Neural-network predictions for materials that may not exist (not first-principles results)

With ML-r²SCAN, we obtain for the (1 1 0) surface plane of tetragonal BeSnSb2 (I-42d, no. 122) a surface energy of 0.70 J/m².
With ML-r2SCAN with HSE06 band edges, we obtain for Y on Ca's site in SrCaSi (Pnma) (remark: further charges may be stable) a transition level above valence band (+1/0) of 0.85 eV.
With ML-r2SCAN+rVV10, we obtain for the CdSO3(H2O) bilayer (remark: this method failed a lab check) a work of separation of 0.349 J/m².
With ML-r²SCAN, we obtain for hexagonal AuRh2As2 (P6/m, no. 175) a plasma frequency of 3.30 eV.
Calculations on monoclinic Be3SeS2 (Cc, no. 9) with ML-r²SCAN yield a mean lattice thermal conductivity with one isotope of each element at 300 K by the Boltzmann equation in r2SCAN of 61 W/(m K).
Calculations on amorphous Ag-Se-S (23 at.% Se and 15 at.% S, balance Ag) with ML-r2SCAN+rVV10 (remark: a learned potential made the glass) yield a density of 7.25 g/cm³.
With ML-r2SCAN+rVV10 with HSE06 band edges, we obtain for N_P in monoclinic In3AsP2 (Cc, no. 9) (growth conditions most conducive to defect formation) (remark: further charges may be stable) a formation energy with Fermi level in mid gap of 1.57 eV.
With ML-r2SCAN+rVV10 with HSE06 band edges, we obtain for an Al(111) coating on polar orthorhombic hafnia-type ZrO2(210) an electron barrier of 1.32 eV.
Calculations on Ti2GeO2 (Cmcm) with ML-r²SCAN yield a predicted band gap of 0.00 eV.
With ML-r²SCAN, we obtain for trigonal Ta2Se (P-3m1, no. 164) a predicted band gap of 0.00 eV.
With ML-r2SCAN+U, we obtain for tetragonal Ni(BF4)F (P4/n, no. 85) a mean electron mass of 33 electron masses.
With an ML model of a dielectric-dependent hybrid with spin–orbit coupling, we obtain for β-Al1.25Ga0.75O3/β-Al1.25In0.25Ga0.5O3 on β-Ga2O3(001) (remark: this method failed a lab check) an electron barrier from the first layer into the second of -0.43 eV.
With ML-r²SCAN, we obtain for tetragonal ScPbAs (I4/mmm, no. 139) a predicted band gap of 0.00 eV.
With ML-r²SCAN, we obtain for the (210) surface of HfCrZn (Pnma) a surface energy of 1.83 J/m².
Calculations on F-43m SiC(110) on Cm ScAl3N4(010) [wurtzite (11-20)] with ML-r2SCAN+rVV10 (remark: this method failed a lab check) yield a work of separation of 2.84 J/m².
Calculations on amorphous lithium silicon bismuth oxide (Li0.73Si0.2Bi0.07O0.87) with ML-r2SCAN+rVV10 (remark: a learned potential made the glass) yield a density of 3.30 g/cm³.